Compound  Theory  Remark  Result
monolayer HfSe2 on a Mg(0001) electrode  ML-r2SCAN+rVV10  -  W_ad (unrelaxed) 0.55 J/m2
TiN(001)/OsB2(210)  ML-r2SCAN+rVV10  this method failed a lab check  work of separation 2.11 J/m2